Machine-learning estimates, not calculations

| Crystal | Method | Remark | Work of separation [J/m²] |
|---|---|---|---|
| α-Ga (111)/MAX-phase Zr2InN (0001) | estimated r2SCAN+rVV10 | - | 3.51 |
| cubic Bi2Sn2O7 (110)/polar orthorhombic ZrO2 (110) | estimated r2SCAN+rVV10 | - | 1.65 |
| hexagonal Re (10-11)/hexagonal Be (10-10) | estimated r2SCAN+rVV10 | - | 5.23 |
| Fm-3m Pd(111) on Fm-3m Cs2SnCl6(111) | estimated r2SCAN+rVV10 | this method failed a lab check: work of separation | 0.56 |
| tetragonal Nb3B2 (100)/hexagonal ScB2 (10-11) | estimated r2SCAN+rVV10 | - | 4.13 |
| tetragonal PdHg (101)/tetragonal Ta2Ni (211) | estimated r2SCAN+rVV10 | - | 3.41 |
| R-3m LiPb(01-12) on P212121 ZnO2H2(001) | estimated r2SCAN+rVV10 | this method failed a lab check: work of separation | 1.13 |
| rhombohedral perovskite LaCuO3 (01-12)/tetragonal ZrS (001) | estimated r2SCAN+rVV10 | - | 4.64 |
| FeB-type ZrGe (001)/tetragonal Ta5Ge3 (110) | estimated r2SCAN+rVV10 | - | 3.28 |
| cubic Cu3NbS4 (110)/tetragonal CuGaSe2 (110) | estimated r2SCAN+rVV10 | - | 0.7 |
| hexagonal Hf5Ge3 (10-10)/C15 PrPt2 (110) | estimated r2SCAN+rVV10 | - | 4.25 |
| L12 NbRh3 (100)/SiC (100) (F-43m) | estimated r2SCAN+rVV10 | this method failed a lab check: work of separation | 5.81 |